Compound & Space group & Functional & Result \\
\hline
Ba$_{3}$MgZr$_{2}$O$_{8}$ & #164 & ML-HSE06 & electronic permittivity 3.52 \\
Na$_{4}$Cr$_{6}$Fe$_{2}$P$_{3}$O$_{28}$ & #12 & ML-r²SCAN+U and HSE06 & electronic permittivity 4.50 \\
Ba$_{4}$Mn$_{2}$Se$_{4}$BrF$_{3}$ & #115 & ML-HSE06 & electronic permittivity 4.28 \\
Sr$_{4}$LaSb$_{7}$O$_{23}$ & #5 & ML-HSE06 & electronic permittivity 3.30 \\
TlCrO2 & R-3m & ML-HSE06 & electronic permittivity 8.1 \\
BaRa2O3 & P-3m1 & ML-HSE06 & electronic permittivity 3.75 \\
BaCrNF$_{5}$ & #8 & ML-HSE06 & electronic permittivity 2.48 \\
BaSrCu2Si4O12 & P2 & ML-HSE06 & electronic permittivity 2.88 \\
Na$_{5}$TbW$_{4}$O$_{16}$ & #88 & ML-r²SCAN and HSE06 & electronic permittivity 2.93 \\
V$_{2}$W$_{3}$O$_{14}$ & #59 & ML-r²SCAN & electronic permittivity by r2SCAN 5.56 \\
RbSc2InSe4 & R-3m & ML-r²SCAN & electronic permittivity by r2SCAN 7.52 \\
As$_{5}$Co$_{2}$F$_{12}$ & #12 & ML-PBEsol+U & electronic permittivity 2.97 \\
BaZn$_{2}$Sb$_{2}$ & #164 & ML-r²SCAN & electronic permittivity by r2SCAN 14.4 \\
lithium scandium pyrophosphate (LiScP$_{2}$O$_{7}$) & #5 & ML-HSE06 & electronic permittivity 2.73 \\
CaBiCuTe$_{3}$ & #11 & ML-HSE06 & electronic permittivity 11.3 \\
Rb$_{4}$CeY$_{3}$Te$_{8}$ & #166 & ML-r²SCAN & electronic permittivity by r2SCAN 5.43 \\